Estimated by a model fitted to DFT

{"formula": "beta-silicon nitride", "sg": "#176", "case": "Cd on the Si site complexed with Al on the Si site", "xc": "estimated HSE06 hybrid DFT", "remark": "shallow levels aren't counted", "acceptor ionization energy (0/1−) [eV]": 0.7}
{"formula": "HfO2", "sg": "Pca21", "case": "Nb on Hf's site next to Ta on Hf's site", "xc": "surrogate HSE06 hybrid DFT", "remark": "shallow levels aren't counted", "acceptor ionization energy (0/1−) [eV]": 4.77}
{"formula": "cubic diamond (carbon)", "case": "substitutional Si complexed with substitutional Mn", "xc": "ML-estimated HSE06 hybrid DFT", "remark": "shallow levels aren't counted", "(2+/1+) defect level above the top of the valence band [eV]": 0.78}